{"formula": "triclinic MgY2O4 (magnesium yttrium oxide)", "sg": "P1", "xc": "ML-r2SCAN shifted to the HSE06 gap", "birefringence Δn at 589 nm": 0.0154}
{"formula": "monoclinic CsF2IRb2", "sg": "P2_1/m", "xc": "ML-r2SCAN+rVV10 shifted to the HSE06 gap", "birefringence Δn at 589 nm": 0.026}
{"formula": "monoclinic BrF2RbTl2", "sg": "P2_1/m", "xc": "ML-r2SCAN+rVV10 shifted to the HSE06 gap", "birefringence Δn at 589 nm": 0.103}
{"formula": "triclinic Cu2O2Se2Tl3", "sg": "P-1", "xc": "ML-r2SCAN shifted to the HSE06 gap", "birefringence Δn at 589 nm": 1.01}
{"formula": "triclinic O13Se4Si4", "sg": "P-1", "xc": "ML-r2SCAN+U shifted to the HSE06 gap", "birefringence Δn at 589 nm": 0.191}
{"formula": "monoclinic AtO3RbU", "sg": "P2_1/m", "xc": "ML-r2SCAN shifted to the HSE06 gap + spin-orbit coupling", "birefringence Δn at 589 nm": 0.55}
{"formula": "monoclinic Cs2AgPaTe4 (cesium silver protactinium telluride)", "sg": "P2/m", "xc": "ML-r2SCAN+rVV10 shifted to the HSE06 gap", "birefringence Δn at 589 nm": 0.75}
{"formula": "trigonal RbMnLaCl6 (rubidium manganese lanthanum chloride)", "sg": "P-31c", "xc": "ML-r2SCAN+rVV10 shifted to the HSE06 gap", "birefringence Δn at 589 nm": 0.036}
{"formula": "orthorhombic Ba2BiVO6 (barium bismuth vanadium oxide)", "sg": "Cmc2_1", "xc": "ML-r2SCAN shifted to the HSE06 gap", "birefringence Δn at 589 nm": 0.108}
{"formula": "monoclinic DyGaGe2O7", "sg": "P2_1/c", "xc": "ML-r2SCAN shifted to the HSE06 gap", "birefringence Δn at 589 nm": 0.038}
{"formula": "RbOs(AsO4)2", "sg": "P-3", "xc": "ML-r2SCAN shifted to the HSE06 gap", "birefringence Δn at 589 nm": 0.116}
{"formula": "monoclinic CNaO7PTi", "sg": "P2_1", "xc": "ML-r2SCAN+rVV10 shifted to the HSE06 gap", "birefringence Δn at 589 nm": 0.115}
{"formula": "inverse spinel FeGa2O4", "sg": "Imma", "xc": "ML-r2SCAN+U shifted to the HSE06 gap", "birefringence Δn at 589 nm": 0.032}
{"formula": "orthorhombic NaCaScS3 (sodium calcium scandium sulfide)", "sg": "Cmcm", "xc": "ML-r2SCAN+rVV10 shifted to the HSE06 gap", "birefringence Δn at 589 nm": 0.135}
{"formula": "monoclinic Tl2ScBiS4 (thallium scandium bismuth sulfide)", "sg": "P2/m", "xc": "ML-r2SCAN shifted to the HSE06 gap + spin-orbit coupling", "birefringence Δn at 589 nm": 0.28}
{"formula": "tetragonal AsBeNaO4", "sg": "I-4", "xc": "ML-r2SCAN shifted to the HSE06 gap", "birefringence Δn at 589 nm": 0.0130}